Predictions of a model fitted to DFT for real and hypothetical materials.

Compound & Space group & Theory & Highest longitudinal phonon frequency at gamma [cm-1] \\
\hline
BrEu2I3 & P-3m1 & ML-r2SCAN meta-GGA & 145 \\
N2NiTi & P6_3/mmc & ML-r2SCAN meta-GGA & 710 \\
Ba3In2O12PSe8 & Pbca & ML-r2SCAN meta-GGA & 978 \\
AgCaF11KMg2Sc & P-1 & ML-r2SCAN meta-GGA & 603 \\
BeN2Pb & P2/c & ML-r2SCAN meta-GGA & 889 \\
F3La2O14V5 & R-3 & ML-r2SCAN meta-GGA & 1012 \\
F6GaLiRb2 & R-3m & ML-r2SCAN meta-GGA & 552 \\
Ca4MgO5 & I222 & ML-r2SCAN meta-GGA & 592 \\
O4Rb3V & Pnma & ML-r2SCAN meta-GGA & 889 \\
BBaNaO3 & C2/m & ML-r2SCAN meta-GGA & 1331 \\
Ca6O8Zr & Fm-3m & ML-r2SCAN+rVV10 & 609 \\
NiTlF6 & R-3 & ML-r2SCAN+U & 606 \\
LiNaSe3Zr & P2_1/m & ML-r2SCAN+rVV10 & 371 \\
MgZnSe2 & P3m1 & ML-r2SCAN meta-GGA & 337 \\
CaCdI12K8 & Pbca & ML-r2SCAN+rVV10 & 183 \\
CdMg4O5 & Cm & ML-r2SCAN meta-GGA & 689 \\
O8RbS2Y & P-1 & ML-r2SCAN meta-GGA & 1274 \\
AgAs2LaMg & P3m1 & ML-r2SCAN meta-GGA & 283 \\
BeS3Sr2 & Pnma & ML-r2SCAN meta-GGA & 567 \\
Ag3Ba2O8 & C2/m & ML-r2SCAN+U & 639 \\
F6Fr2GaLi & R-3m & ML-r2SCAN meta-GGA & 525 \\
CrF6Sr & R-3 & ML-r2SCAN+U & 694 \\
NaO2V & C2/m & ML-r2SCAN+U & 656 \\
F6VZr & R-3 & ML-r2SCAN+U & 644 \\
Ba3MnO9Sn2 & P6_3mc & ML-r2SCAN+U & 729 \\
In2PbTe4 & Cccm & ML-r2SCAN+rVV10 & 182 \\
CoCr4O7 & P2_1/m & ML-r2SCAN+U & 701 \\
Sc5Ga2AgS3O8 & P1 & ML-r2SCAN+rVV10 & 738 \\
CaMo2O7 & P-1 & ML-r2SCAN meta-GGA & 1008 \\
F6FeMgNi & P4_2nm & ML-r2SCAN+U & 574 \\
CH10AlBrN2O6P2 & Cmcm & ML-r2SCAN+rVV10 & 3536 \\
K6O7Si2 & P2_1/c & ML-r2SCAN meta-GGA & 1002 \\